formula; symmetry; case; functional; remark; donor ionization energy (+/0) [eV]
H₃BN₂; P2₁/c; cobalt atom occupying a hydrogen lattice site; ML-DD-RSH-CAM; further charges may be stable; 4.96
Sr3In2P4; Pnnm; Si on P's site; ML-HSE; further charges may be stable; 1.27
CaSiO₃ (calcium metasilicate); P2₁/c; iridium atom occupying an oxygen lattice site; ML-r2SCAN with HSE06 band edges; further charges may be stable; 3.69
LiNaTe; P4/nmm; Fe on Li's site; ML-r2SCAN+rVV10 with HSE06 band edges; further charges may be stable; 1.21
ScPtSb; F4̄3m; selenium atom occupying an antimony lattice site; ML-DD-RSH-CAM; further charges may be stable; 0.05
Cu₁₀Hg₃Zn₂Ge₅S₂₀; C2; antimony atom occupying a germanium lattice site; ML-r2SCAN+rVV10 with HSE06 band edges; further charges may be stable; 0.40
K₂MgH₄; I4/mmm; vacancy on the hydrogen sublattice; ML-r2SCAN with HSE06 band edges; further charges may be stable; 1.73
Na₂Se (sodium selenide); Fm3̄m; fluorine atom occupying a selenium lattice site; ML-r2SCAN+rVV10 with HSE06 band edges; further charges may be stable; 0.49
Ag₃NbS₄; P4̄3m; fluorine atom occupying a sulfur lattice site; ML-HSE; further charges may be stable; 1.13
Li₃HfCuH₂₈C₃O₄; P1; vacancy on the hydrogen sublattice; ML-HSE; further charges may be stable; 3.19
ZnY₂O₄; Pnc2; vacancy on the yttrium sublattice; ML-r2SCAN with HSE06 band edges; further charges may be stable; 3.79
YAlN₂; Pna2₁; titanium atom occupying an aluminum lattice site; ML-r2SCAN with HSE06 band edges; further charges may be stable; 0.79
Bi₂OS₂; P4/nmm; fluorine atom occupying a sulfur lattice site; ML-r2SCAN+rVV10 with HSE06 band edges; further charges may be stable; 0.00
BaSnO₃ (barium tin oxide); Pm3̄m; chlorine atom occupying an oxygen lattice site; ML-r2SCAN with HSE06 band edges; further charges may be stable; 0.00
Y₂O₃ (yttria); C2/m; fluorine atom occupying an oxygen lattice site; ML-DD-RSH-CAM; further charges may be stable; 0.65
BaAl₂S₄ (barium thioaluminate); Fd3̄m; interstitial hydrogen atom; ML-HSE; further charges may be stable; 1.53
Be₂CON₂; Pmc2₁; antisite oxygen on the nitrogen sublattice; ML-r2SCAN with HSE06 band edges; further charges may be stable; 2.16
PtS2; R-3m; interstitial H; ML-DD-RSH-CAM; further charges may be stable; 0.74
Ca₁₃Zn₆Ge₂P₁₀; R3; antisite phosphorus on the calcium sublattice; ML-HSE; further charges may be stable; 0.65
ZnPdF6; R-3; O on F's site; ML-r2SCAN with HSE06 band edges; further charges may be stable; 3.06
BiTeSe; P2₁/c; antimony atom occupying a bismuth lattice site; ML-r2SCAN+rVV10 with HSE06 band edges; further charges may be stable; 0.56
Bi₄(P₂Se₆)₃; P1̄; chlorine atom occupying a selenium lattice site; ML-r2SCAN+rVV10 with HSE06 band edges; further charges may be stable; 0.53
AlICl₆; P2₁; carbon atom occupying a chlorine lattice site; ML-HSE; further charges may be stable; 2.33
FeF₃ (iron trifluoride); R3̄c; interstitial iron; ML-HSE; further charges may be stable; 1.09
MoOS; P63mc; F on S's site; ML-HSE; further charges may be stable; 0.87
MgCd₄Te₅; R3m; chromium atom occupying a magnesium lattice site; ML-HSE; further charges may be stable; 1.64
Y₂Te₃ (yttrium sesquitelluride); C2; fluorine atom occupying a tellurium lattice site; ML-HSE; further charges may be stable; 0.00
Ag₂O (silver(I) oxide); Pn3̄m; interstitial hydrogen atom; ML-r2SCAN with HSE06 band edges; further charges may be stable; 0.09
CaMg₃SnN₄; I4₁/a; oxygen atom occupying a nitrogen lattice site; ML-r2SCAN with HSE06 band edges; further charges may be stable; 0.08
Al5Cu3AgP3S5; Pm; Nd on Al's site; ML-r2SCAN with HSE06 band edges; "further charges may be stable; 4f levels left out"; 1.88
Cu4CaP8; I41/a; Te on P's site; ML-r2SCAN with HSE06 band edges; further charges may be stable; 0.38
Ba6SrZr(BO3)6; R-3; Pt on B's site; ML-r2SCAN with HSE06 band edges; further charges may be stable; 3.52